These calculated values have been blurred a little, so none is exact

approximate HSE06 run on α-Al2O3, 1NN complex of Mg substituting for Al with an interstitial H atom finished: binding energy when E_F lies at mid-gap = 0.98 eV
approximate HSE06 run on bulk 2H-WSe2, complex of Cl in place of one Se atom and a H atom at an interstitial site finished: binding energy (positive if they attract) (Cl_Se(0) + H_i(0) + e⁻ → Cl_Se–H_i(-1)) = 1.07 eV
approximate HSE06 run on wurtzite GaN [P63mc], Sc on the Ga sublattice as a nearest neighbour of one Cd atom in place of a host Ga atom finished: ε(0/-1) − E_V = 0.39 eV
approximate HSE06 run on wurtzite ZnO [P63mc], Ag occupying one Zn site as a nearest neighbour of an interstitial Li atom finished: binding energy with the Fermi level at the valence band's top = 0.17 eV
approximate r2SCAN meta-GGA run on Al [Fm-3m], vanadium migration by the vacancy mechanism, fcc, on Al's site, paired with a vacancy of Al finished: migration barrier (in all three dimensions) = 1.88 eV
approximate HSE06 run on monoclinic ZrO2 [P21/c], Si at a site normally held by Zr adjacent to a single Nb atom replacing Zr (remark: some electrons of Si_Zr(-2) may be the host's own) finished: binding energy for Nb_Zr(-1) + Si_Zr(-2) → Nb_Zr–Si_Zr(-3) = -0.3 eV
approximate r2SCAN run on Y2O3 [Ia-3], interstitial Zr diffusion, bixbyite, charge +2 (remark: If the spin changes on the way, to 2 unpaired electrons, the barrier in r2SCAN could be as low as 2.01 eV; If the spin changes on the way, to 2 unpaired electrons, the barrier in HSE06 could be as low as 1.94 eV) finished: diffusion barrier (in all three dimensions) = 1.82 eV
approximate HSE06 run on c-Si, C in place of one Si atom paired with Ga on the Si site finished: binding energy (positive if they attract) (Fermi level at the conduction band's bottom) = 0.63 eV
approximate HSE06 run on cuprite Cu2O, Na on Cu's site next to Zn on Cu's site finished: transition level for 0/-1 relative to the VBM = 1.71 eV
approximate HSE06 run on bulk 2H-MoS2, complex of F substituting for S and W replacing a Mo atom finished: charge-conserving binding energy for F_S(0) + W_Mo(0) → F_S–W_Mo(0) = -0.43 eV
approximate HSE06 run on rhombohedral LaAlO3, Mg substituting for Al adjacent to the V_La defect (remark: the host may rearrange around Mg_Al–v_La(0)) finished: stabilization energy of the pair in Mg_Al(0) + v_La(0) → Mg_Al–v_La(0) = 1.43 eV
approximate HSE06 run on zinc-blende InP, -4 state of vacancy-assisted Mg on In sites (with V_In) (remark: The guest and the vacancy have formal charges of one sign, so they may repel, and be kept together only by the definition; In r2SCAN a form with the empty site further from the guest, or the host further rearranged, lies up to 0.2 eV below the lowest compact form) finished: migration barrier (in all three dimensions) = 1.74 eV
approximate r2SCAN run on rutile SnO2, interstitial Mg in charge state +2 finished: activation energy for migration (along [0 0 1]) = 0.22 eV
approximate HSE06 run on hafnon, HfSiO4, Ti on the Hf sublattice immediately neighbouring the La-on-Hf substitution finished: binding energy associated with La_Hf(0) + Ti_Hf(0) → La_Hf–Ti_Hf(0) = 0.5 eV
approximate HSE06 run on BN [F-43m], O substituting for N directly beside the Be_B substitutional defect (remark: at or just beyond a band edge in HSE06) finished: transition level below conduction band (0/-2) = -0.32 eV
approximate HSE06 run on zinc-blende GaAs, Mg-on-Ga substitution paired with the Si-on-Ga substitution at nearest-neighbour distance finished: association energy for Mg_Ga(-1) + Si_Ga(+1) → Mg_Ga–Si_Ga(0) = 0.08 eV
approximate HSE06 run on β-Si3N4 [P63/m], nearest-neighbor pair of the Si vacancy and a Hf_Si substitution (remark: Hf_Si–v_Si(0) can rearrange into a lower defect; the host may rearrange around Hf_Si–v_Si(0); Hf_Si–v_Si can rearrange into a lower defect; v_Si can rearrange into a lower defect) finished: pair binding energy at total charge 0 = 1.66 eV
approximate HSE06 run on ZnSe [F-43m], Be on interstitial sites, q = +2, zinc-blende finished: migration energy (in all three dimensions) = 0.86 eV
approximate HSE06 run on 4H-SiC, As on Si's site next to a vacancy of Si (remark: As_Si–v_Si can rearrange into a lower defect) finished: transition level below conduction band (-1/-2) = 0.59 eV
approximate HSE06 run on diamond-cubic Ge [Fd-3m], Al_Ge substitution paired with Sb in place of one Ge atom finished: stabilization energy of the pair in Al_Ge(-1) + Sb_Ge(+1) → Al_Ge–Sb_Ge(0) = 0.22 eV
approximate HSE06 run on monoclinic HfO2 [P21/c], Ca_Hf-Ti_Hf complex (remark: the host may rearrange around Ca_Hf–Ti_Hf(+1); the host may rearrange around Ca_Hf(0)) finished: complex binding energy for total charge +1 = 0.37 eV
approximate HSE06 run on HfZrO4 [Pc], N_O-V_O complex, an ordered alloy (remark: the host may rearrange around N_O–v_O(+7); N_O–v_O(+7) may not be converged; the host may rearrange around N_O(+5); N_O(+5) may not be converged; a level of N_O–v_O may be missing) finished: binding energy (positive if they attract) (N_O(+5) + v_O(+2) → N_O–v_O(+7)) = -0.58 eV
approximate HSE06 run on zinc-blende BAs, Be on B's site next to C on As's site finished: energy released by the reaction Be_B(-1) + C_As(-1) + h⁺ → Be_B–C_As(-1) = 0.51 eV
approximate HSE06 run on 2H-AlN, Sc_Al-Zr_Al complex finished: ε(+1/0) − E_V = 4.02 eV